ML-r2SCAN with HSE06 band edges gives a missing O atom (v_O) in GdFeO3-type NaPaO₃ (Δμ at the growth limit of lowest defect ΔH_f) (remark: further charges may be stable) an E_form (E_F at midgap) of -0.46 eV.
ML-r2SCAN+rVV10 with HSE06 band edges predicts that F at the Te position (F_Te) in Cu3 Nb1 Te4 in P-43m (Δμ at the growth limit of lowest defect ΔH_f) (remark: further charges may be stable) has an E_form (E_F at midgap) of 2.25 eV.